formula & functional & remark & electron barrier [eV] \\
\hline
RhSi on AlGaN2(000-1) & ML-r2SCAN with HSE06 band edges & this method failed a lab check & 1.53 \\
Ti3Rh5 on Ge(110) & ML-r2SCAN with HSE06 band edges & this method failed a lab check & 0.56 \\
AuGa$_{2}$ contact to GaN(10-10) & ML-r2SCAN with HSE06 band edges & this method failed a lab check & 1.01 \\
AuCu$_{3}$ contact to Si(111), with Ag segregation & ML-r2SCAN with HSE06 band edges & this method failed a lab check & 0.66 \\
Ti$_{2}$Cu$_{3}$ contact to ZnSe(001) & ML-r2SCAN with HSE06 band edges & this method failed a lab check & 0.93 \\
TaB contact to GaN(0001) & ML-r2SCAN with HSE06 band edges & this method failed a lab check & 0.95 \\
MoB contact to GaN(000-1) & ML-r2SCAN with HSE06 band edges & this method failed a lab check & 0.36 \\
Pt$_{2}$Si contact to AlGaN$_{2}$(0001) & ML-r2SCAN with HSE06 band edges & this method failed a lab check & 1.88 \\
YC$_{2}$ contact to AlP(110) & ML-r2SCAN with HSE06 band edges & this method failed a lab check & 0.63 \\
TaIr contact to ZnS(110) & ML-r2SCAN with HSE06 band edges & this method failed a lab check & 1.22 \\
CuSe$_{2}$ contact to ZnTe(001) & ML-r2SCAN with HSE06 band edges & this method failed a lab check & 1.68 \\
Hf$_{2}$Ni contact to GaN(000-1) & ML-r2SCAN with HSE06 band edges & this method failed a lab check & 0.55 \\